Estimated by a model fitted to DFT

formula	symmetry	case	method	result
periclase (MgO)	-	Sn on Mg's site next to Te on O's site	surrogate HSE06	binding energy (positive if they attract) (Sn_Mg(+2) + Te_O(+2) → Sn_Mg–Te_O(+4)) -1.27 eV
quartz-type GeO2	-	Mg_Ge substitution next to an extra, interstitial Li atom	estimated HSE06	defect-pair binding energy for Mg_Ge(0) + Li_i(+1) → Mg_Ge–Li_i(+1) 0.77 eV
Hf0.5Zr0.5O2 in hafnia's polar orthorhombic form, with Hf and Zr in alternate (001) planes	-	Ge in place of one Hf atom next to a Mg_Hf substitution	surrogate HSE06	binding energy of the pair in charge state -4 -0.26 eV
bixbyite In2O3	Ia-3	Cr_i defect adjacent to an interstitial Li atom	estimated HSE06	binding energy (attraction positive) for Cr_i(+3) + Li_i(+1) → Cr_i–Li_i(+4) -0.88 eV
Si-I	-	Ni interstitial defect paired with a vanadium interstitial defect	estimated hybrid DFT (HSE06)	complex binding energy (Fermi energy at mid-gap, positive if bound) 0.33 eV
m-ZrO2	-	Sc_Zr substitutional defect directly beside P occupying one O site	surrogate HSE06	binding energy (positive if they attract) (P_O(+2) + Sc_Zr(-1) → P_O–Sc_Zr(+1)) 0.86 eV
ZB GaAs	-	Li on Ga's site next to interstitial O	ML-HSE06	fixed-charge binding energy for Li_Ga(0) + O_i(0) → Li_Ga–O_i(0) 0.86 eV
alpha-quartz SiO2	P3221	V_O-Na_i complex	ML-estimated HSE06	pair binding energy at total charge +1 -0.02 eV
hexagonal GaN	-	Cd on Ga's site next to Si on N's site	surrogate HSE06	pair binding energy at total charge -1 0.41 eV
4H-SiC	P63mc	zirconium in place of one silicon atom next to interstitial nitrogen	estimated HSE06	binding energy of the complex formed via Zr_Si(0) + N_i(0) → Zr_Si–N_i(0) 0.74 eV
rhombohedral LaAlO3	R-3c	vanadium interstitial adjacent to an Al vacancy	ML-estimated HSE06	pair binding energy (V(Al)^3- + vanadium(i)^+ -> (V(Al)-vanadium(i))^2-, > 0 is attractive) 2.03 eV
m-HfO2	-	Re on Hf's site next to a vacancy of O	ML-predicted HSE06	complex binding energy, Re_Hf(+2) + v_O(+2) → Re_Hf–v_O(+4) -0.77 eV
α-Al2O3	-	F on O's site next to Nb on Al's site	ML-estimated HSE06	binding energy of the -3 complex 2.34 eV
Si2N2O	Cmc21	substitutional zirconium on the silicon sublattice paired with a vacant nitrogen site	surrogate HSE06	pair binding energy for a Fermi level at the conduction band's bottom 0.56 eV
beta-Ga2O3	C2/m	La_Ga-Si_Ga pair	estimated HSE06	binding energy associated with La_Ga(+1) + Si_Ga(+1) → La_Ga–Si_Ga(+2) -0.05 eV
c-BN	-	one H atom in an interstitial position as a nearest neighbour of the Ga_N substitutional defect	ML-estimated HSE06	binding energy of the +3 complex -0.08 eV